{"formula": "PrSe2I2", "sg": "C2/m", "xc": "ML-r²SCAN+rVV10", "conduction-band density-of-states effective mass [m_0]": 4.0}